Every entry in this file is a machine-learned estimate of what the listed functional would return, not a calculated or measured result. Some random noise has been added.

In ML-predicted HSE06, the pair binding strength (energy by which the neutral pair lies below its separate neutral constituents) associated with the Sc-on-Al substitution paired with a single Be atom replacing Al at nearest-neighbour distance in rhombohedral LaAlO3 is 0.6 eV.
Using ML-predicted HSE06, we find that the neutral binding energy (referenced to the two isolated neutral defects, positive if pairing is favoured) for the Fe-on-Mo substitution paired with substitutional In on the Mo site at nearest-neighbour distance in bulk 2H-MoS2 is 1.01 eV.
If you need the neutral complex binding energy for the first-neighbour pair formed by Bi on the Ga sublattice and Ta at an interstitial site in zinc-blende GaP, ML-predicted HSE06 gives 1.1 eV.
When the H_Se substitutional defect and Al at an interstitial site in adjacent positions in the bulk 2H-WSe2 lattice is treated with ML-predicted HSE06, the pair stabilization energy (energy saved by combining two neutral defects into a neutral complex) is 2.2 eV.
The pair binding energy (neutral charge states, negative if unbound) for the product of the Cr interstitial falling into a vacancy left by a missing Zn atom in ZnO, according to ML-predicted HSE06, is 7.4 eV.
Entry for a single Cu atom replacing Si immediately neighbouring substitutional C on the N site in Si2N2O (Cmc21) (remark: all defects neutral): ML-predicted HSE06 binding energy = about 1.48 eV.
For a system consisting of the CuAu(101)/TiSi2(010) (C49 structure) boundary decorated with S at an areal density of 2.4 nm^-2 (remark: this method has passed no lab check, and failed one on pairs that react), the ML-predicted r2SCAN+rVV10 separation energy per unit area (after relaxation, impurity kept on the side that minimizes the energy) is 1.6 J/m².
The ML-predicted HSE06 prediction for the pair binding energy of SnO (P4/nmm) containing As on the O sublattice and a single vanadium interstitial as nearest neighbours (remark: all defects neutral) is about 0.7 eV.
For interstitial N at the boundary between Ge(111) and a film of Y3Si5 (AlB2 type with ordered vacancies) (remark: an idealized interface), the dopant segregation energy (positive if the dopant prefers the semiconductor interior to every interface site) expected from ML-predicted r2SCAN is about -3.9 eV.
For the Cd_Ga substitutional defect and one Co atom in an interstitial position side by side in GaAs (F-43m), the neutral complex binding energy expected from ML-predicted HSE06 is 1.4 eV.
With the ML-predicted r2SCAN functional, the relaxed interfacial work of separation for TiAl(101) deposited over 6.5 atoms of Si per square nanometre on Al-ended 211 MAX-type Ti2AlN(0001) (remark: not checked against measurements) works out to 2.0 J/m².
ML-predicted HSE06 puts the binding energy (separated minus paired, all defects neutral) for the B_i defect directly beside Br substituting for Te in zinc-blende CdTe at 1.1 eV.
Within ML-predicted r2SCAN, the best-site segregation energy for a substitutional Be atom at the YTe/Si(111) interface (remark: an idealized interface) comes to -1.7 eV.
According to ML-predicted r2SCAN, the interfacial segregation energy (energy at the preferred interface site, taking the semiconductor interior as zero) for In at a site normally held by Si placed at the Na (bcc)-on-Si(001) interface (remark: an idealized interface) equals about -1.79 eV.
[ML-predicted r2SCAN] The relaxed adhesion energy (work per area to split the interface, minimized over which surface keeps the impurity) for Ba(110) bonded to Ta2Si(112) (CuAl2 structure) with 8.4e14 B atoms per square centimetre in between (remark: not checked against measurements) is 2.1 J/m2.
